Surrogate-model predictions for real and hypothetical materials (not calculations):

- amorphous Si0.67W0.33O1.29N0.69: ML-r2SCAN (remark: a learned potential made the glass) static relative permittivity εr 8
- KSb0.5Ta0.5O3/potassium tantalate interface (substrate: SrZrO3(001)): an ML model of a dielectric-dependent hybrid + spin-orbit coupling (remark: this method failed a lab check) valence-band edge of the first layer above that of the second layer -0.3 eV